WN (space group P-6m2, #187) was studied in ML-r2SCAN, quasi-harmonic to first order, where its average linear CTE at 300 K (r2SCAN) equals 8 ppm/°C.
Within ML-r2SCAN, quasi-harmonic to first order, Ni$_{12}$AlMn$_2$ (space group P6$_3$mc, #186) is found to have an average linear CTE at 300 K (r2SCAN) of 11 ppm/°C.
Within ML-r2SCAN, quasi-harmonic to first order, Sn$_2$MgO$_5$ (space group Cmcm, #63) is found to have an average linear CTE at 300 K (r2SCAN) of 5 ppm/°C.
Within ML-r2SCAN, quasi-harmonic to first order, TaN (space group Fm-3m) is found to have an average linear CTE at 300 K (r2SCAN) of 8 ppm/°C.
Within ML-DFT-r2SCAN, In2C3 (space group Pnnm) is found to have an α$_V$/3 at 300 K of 10 ppm/°C.
SrSb$_2$O$_6$ (space group Cc, #9) was studied in ML-r2SCAN, quasi-harmonic to first order, where its average linear CTE at 300 K (r2SCAN) equals 5 ppm/°C.
Within ML-DFT-r2SCAN, Zr$_2$FeCaN$_4$ (space group Cmcm, #63) is found to have an α$_V$/3 at 300 K of 9 ppm/°C.
Within ML-r2SCAN, quasi-harmonic to first order, BaTa6Zn3S3N12 (space group P-1) is found to have an average linear CTE at 300 K (r2SCAN) of 5 ppm/°C.